Surrogate-model predictions

compound  theory  remark  work of separation [J/m²]
I41/amd YSi2(001) on Pm-3m Ba3SnO(100)  ML-predicted r2SCAN+rVV10  -  1.64
BaSnO<sub>3</sub>(100) (Pm-3m)/ThCu<sub>2</sub>P<sub>2</sub>(0001) (P-3m1)  ML-predicted r2SCAN+rVV10  -  1
Ga-terminated Ti<sub>2</sub>GaC(0001) covered by Pd(111)  ML-predicted r2SCAN+rVV10  this method has passed no lab check, and failed one on pairs that react  4.27
NbGe<sub>2</sub>(0001) (P6<sub>2</sub>22)/La(111) (Fm-3m)  ML-predicted r2SCAN+rVV10  -  2.8
PdCoO<sub>2</sub>(01-12) (R-3m)/InAs(110) (F-43m)  ML-predicted r2SCAN+rVV10  this method failed a lab check: work of separation  1.18
NbGe<sub>2</sub>(10-10) (P6<sub>2</sub>22)/Li(100) (Im-3m)  ML-predicted r2SCAN+rVV10  -  2.21
BaHI(001) (P4/nmm)/MoSe<sub>2</sub>(0001) (P6<sub>3</sub>/mmc)  ML-predicted r2SCAN+rVV10  -  0.19
Pb(100) (Fm-3m)/LaOF(100) (P4/nmm)  ML-predicted r2SCAN+rVV10  this method failed a lab check: work of separation  0.51
Rh(111) (Fm-3m)/CuGaSe<sub>2</sub>(101) (I-42d)  ML-predicted r2SCAN+rVV10  this method failed a lab check: work of separation  2.03
Ac(111) (Fm-3m)/RbTbSe<sub>2</sub>(10-14) (R-3m)  ML-predicted r2SCAN+rVV10  this method failed a lab check: work of separation  0.85
I-42d ZnSiAs2(101) on P-4m2 AlInAs2(001) [zincblende (100)]  ML-predicted r2SCAN+rVV10  -  0.85
NbN(10-10) (P-6m2)/CoGa(111) (Pm-3m)  ML-predicted r2SCAN+rVV10  -  2.96
Ta<sub>2</sub>Ni(110) (I4/mcm)/SrNb<sub>4</sub>O<sub>6</sub>(001) (P4/mmm)  ML-predicted r2SCAN+rVV10  -  2.73
VN(110) covered by Al<sub>3</sub>Sc(111)  ML-predicted r2SCAN+rVV10  this method has passed no lab check, and failed one on pairs that react  2.89
TiSi(210) (Pnma)/Ir<sub>3</sub>Si(101) (I4/mcm)  ML-predicted r2SCAN+rVV10  -  4.56
P6/mmm LaGa2(10-12) on P6222 TaGe2(0001)  ML-predicted r2SCAN+rVV10  -  2.4